Predictions of a model fitted to DFT for materials that may not exist (not simulated directly):

## CaLa2Zn [P63/mmc]
ML-r2SCAN results
interband part of Im ε(ω) at a photon energy of 2 eV: 17.6